Sc2NbFe (P4mm, no. 99); ML-r2SCAN meta-GGA; ΔEf: 0.07 eV per atom
TaV5Ag2 (P-4m2, no. 115); ML-r2SCAN meta-GGA; ΔEf: 0.17 eV per atom
Ca9TcPt4Rh3 (I4/m, no. 87); ML-revTPSS; ΔEf: -0.45 eV per atom
Co3Ge2Ir5Pd3Rh (Pmc2_1, no. 26); ML-r2SCAN meta-GGA; ΔEf: -0.07 eV per atom
Rb2AgMn2 (Immm, no. 71); ML-r2SCAN+rVV10; ΔEf: 0.22 eV per atom
SrIn2O4 (P6_322, no. 182); ML-r2SCAN meta-GGA; ΔEf: -2.07 eV per atom
Hf2Al (P63/mmc); ML-r2SCAN meta-GGA; ΔEf: -0.30 eV per atom
KMoO3 (P4/mbm, no. 127); ML-r2SCAN meta-GGA; ΔEf: -2.22 eV per atom
C7H11KO9S (P-1); ML-r2SCAN+rVV10; ΔEf: -0.82 eV per atom
Ga2SnF8 (P-3m1); ML-r2SCAN meta-GGA; ΔEf: -2.63 eV per atom
Ti4In21Sn8As3 (C2/m); ML-r2SCAN meta-GGA; ΔEf: -0.10 eV per atom
Ta2GeC (P4_2/mmc, no. 131); ML-DFT (PBEsol); ΔEf: -0.40 eV per atom
Mg4MnS5 (R3m, no. 160); ML-HSE06 hybrid DFT; ΔEf: -1.51 eV per atom
BaAl2SiS6 (P3_1, no. 144); ML-HSE06+D3; ΔEf: -1.36 eV per atom
Na2MnWO4 (P2/c); ML-r2SCAN+U; ΔEf: -2.01 eV per atom
Cu2Se3 (Pbcn, no. 60); ML-r2SCAN+rVV10; ΔEf: -0.09 eV per atom
LiCa2Mg2ScN4 (P2_1, no. 4); ML-r2SCAN meta-GGA; ΔEf: -1.12 eV per atom
Gd4Pd5In (P4/mmm, no. 123); ML-r2SCAN meta-GGA; ΔEf: -0.82 eV per atom
SrMgPt2Al2 (P-3m1); ML-r2SCAN meta-GGA; ΔEf: -0.94 eV per atom
Ti4PdIn (P4/mmm); ML-r2SCAN meta-GGA; ΔEf: -0.34 eV per atom
Mg2NiPd6Au2 (P6_3/mmc, no. 194); ML-r2SCAN meta-GGA; ΔEf: -0.33 eV per atom
CsRe6S8Br3 (P2_1/c, no. 14); ML-r2SCAN meta-GGA; ΔEf: -0.83 eV per atom
NaAg3TiSe4 (P-43m, no. 215); ML-r2SCAN+rVV10; ΔEf: -0.66 eV per atom
orthorhombic Sc2W3O12; ML-r2SCAN+U; ΔEf: -2.76 eV per atom
Rb2O (P4/nmm); ML-r2SCAN meta-GGA; ΔEf: -1.02 eV per atom
Rh2PdSn (P4/mmm, no. 123); ML-r2SCAN meta-GGA; ΔEf: -0.29 eV per atom
Th2Cr2GaW5 (P2/m); ML-r2SCAN meta-GGA; ΔEf: 0.07 eV per atom
Hf2Sb2S7 (Imm2, no. 44); ML-r2SCAN+rVV10; ΔEf: -1.06 eV per atom
Sr4SiN4 (P-1, no. 2); ML-r2SCAN meta-GGA; ΔEf: -1.05 eV per atom
Hf2Nb7Se15 (P-3m1, no. 164); ML-r2SCAN+rVV10; ΔEf: -1.15 eV per atom
Ra7Si7Hg7GeTe28Se2 (P1, no. 1); ML-r2SCAN+rVV10; ΔEf: -0.66 eV per atom
LiTiInW2O10 (Cm, no. 8); ML-r2SCAN meta-GGA; ΔEf: -2.43 eV per atom